A fitted model's guesses (not first-principles results):

ML-HSE gives TiOPo (P2₁3, cubic) an estimated band gap E_g of 0.8 eV.